# Approximate values from a learned model for materials that may not exist (not simulated directly)

ML-r²SCAN run on LaAc(AsO4)2 [I-4m2] finished: formation energy = -2.6 eV per atom